Estimates from a network trained on simulations for real and hypothetical materials (not calculations):

Formula & Symmetry & System & Theory & Remark & Result \\
\hline
amorphous 50.4La$_{2}$O$_{3}$-20.5Bi$_{2}$O$_{3}$-29.1HfO$_{2}$ (mol%) & - & - & ML-r2SCAN+rVV10 & a learned potential made the glass & average bond length 2.366 angstrom \\
SnHfRu$_{2}$ & Fm$\bar{3}$m & - & ML-DFT-r2SCAN & - & Debye temperature T$_{D}$ 405 K \\
Re$_{3}$V$_{3}$Ti$_{12}$Si$_{9}$B & P31m & - & ML-DFT-r2SCAN & - & vibrational free energy at 298 K 22 meV atom⁻¹ \\
Mn2Ti3Sb(PO4)6 & R3 & - & ML-r2SCAN+U shifted to the HSE06 gap & - & photon energy at which the direct absorption coefficient reaches 10 μm⁻¹ 2.56 eV \\
NaLa2LuS4O9 & P21/c & - & ML-DFT-r2SCAN & - & hydrostatic pressure coefficient of the energy gap 18 meV/GPa \\
Ti2AsN & P63/mmc & neutral N vacancy & ML-DFT-r2SCAN & - & change in net spin moment caused by a single vacancy 0.001 μB \\
Y$_{3}$La$_{9}$Po$_{18}$Sb$_{4}$S$_{6}$ & C2 & - & ML-r2SCAN+rVV10 shifted to the HSE06 gap & - & Δn(λ → ∞) 0.263 \\
a-Sb$_{58}$Ge$_{42}$ & - & - & ML-r2SCAN+rVV10 & a learned potential made the glass & average bond length 2.738 angstrom \\